Surrogate-model predictions

* 4H-silicon carbide (space group P6_3mc, #186), complex formed by Ni in an interstitial position and a C self-interstitial: ML-HSE06 complex binding energy (C_i⁻ + Ni_i⁰ ⇌ (C_i-Ni_i)⁻, positive = bound) 1.59 eV
* silicon, complex formed by Li in an interstitial position and substitutional N: ML-predicted HSE06 complex binding energy (N_Si⁻ + Li_i⁺ ⇌ (N_Si-Li_i)⁰, positive = bound) 1.23 eV
* monoclinic gallium oxide, complex formed by N incorporated on the O sublattice and C incorporated on the Ga sublattice: ML-predicted HSE06 complex binding energy (C_Ga⁺ + N_O⁰ ⇌ (C_Ga-N_O)⁺, positive = bound) 0.77 eV
* zincblende SiGe (space group F-43m, #216), complex formed by K in an interstitial position and C in an interstitial position, alloy in an ordered configuration: ML-HSE06 complex binding energy (C_i⁻ + K_i⁺ ⇌ (C_i-K_i)⁰, positive = bound) 0.89 eV